- Ni5Y8 (P6_3mc, #186): ML-DFT-r2SCAN plasma frequency 1.51 eV
- Fe3O3(SbO4) (R3m, #160), (11-20) slab: an ML model of the study of adsorption in HSE06 (starting from r2SCAN+rVV10's structures) adsorption energy of CO by HSE06 -0.66 eV
- CuSbTe3 (R3m), (11-20) surface: ML-DFT-r2SCAN surface energy 0.26 J/m²
- Sb solute in Cu at 500 K: ML-DFT-r2SCAN free energy of segregation to grain boundaries -0.74 eV
- Hf9Zr3Si4C8 (Fmmm): ML-DFT-r2SCAN mean linear thermal expansion at 300 K 6.1 ppm/K
- SnFAs (F-43m, #216): ML-DFT-r2SCAN predicted band gap 0.30 eV
- amorphous Al54Ni33Si13 oxide: ML-r2SCAN+rVV10 (remark: a learned potential made the glass) Young's modulus 127 GPa
- amorphous LaZrBON (20.3 at.% La, 17.2 at.% Zr, 1.6 at.% B, 48.1 at.% O and 12.8 at.% N): ML-r2SCAN+rVV10 (remark: a learned potential made the glass) formation energy -3.22 eV/atom
- BaU2O6 (Fm-3m, #225): ML-DFT-r2SCAN mean linear thermal expansion at 300 K 6.5 ppm/K
- amorphous Al2O3 with a crystalline Mo3AlC4 overlayer: ML-DFT-r2SCAN (remark: a learned potential made the glass) unrelaxed work of separation 1.52 J/m²
- ThAu2Cd (Fm-3m): ML-DFT-r2SCAN plasma frequency 5.70 eV
- La2Cu (I4/mmm), (110) surface: ML-DFT-r2SCAN work function 2.76 eV
- Sc4Au3Zn (R-3m, #166): ML-DFT-r2SCAN plasma frequency 4.43 eV
- Ti2TeC (P6_3/mmc, #194): ML-DFT-r2SCAN resistivity at 300 K 26.4 μΩ cm
- Zr6RhZn (R-3, #148): ML-DFT-r2SCAN predicted band gap 0.00 eV
- amorphous Mo79Ti17Ni4: ML-DFT-r2SCAN (remark: a learned potential made the glass) formation energy 0.23 eV/atom
- amorphous Co-Fe-Ni (24 at.% Fe and 12 at.% Ni, balance Co): ML-DFT-r2SCAN (remark: a learned potential made the glass; the modulus is about 15% above a fully relaxed glass's) Young's modulus 156 GPa
- TiW3C4 (P-3m1), (01-11) surface: ML-DFT-r2SCAN surface energy 3.20 J/m²
- amorphous Sb-Te-Se-Si-Ge (26 at.% Te, 16 at.% Se, 12 at.% Si and 7 at.% Ge, balance Sb): an ML model of a learned potential density 5.15 g/cm³
- ZnBe4O5 (I-4, #82): ML-DFT-HSE06 predicted band gap 6.78 eV
- ordered Sn2I0.75Cl0.25 (P-62m, #189): ML-DFT-r2SCAN resistivity at 300 K 94 μΩ cm
- Na(110)/TiSi(110) (FeB structure) interface: ML-r2SCAN+rVV10 (remark: this method failed a lab check) work of separation 1.07 J/m²
- Ge0.59375Si0.40625/Ge heterojunction on a (110) AlAs substrate: ML-HSE06 + SOC (remark: this method failed a lab check) electron barrier from the first layer into the second 0.09 eV
- Sr3Nb4O12 (Im-3m, #229): ML-DFT-r2SCAN shear modulus 111 GPa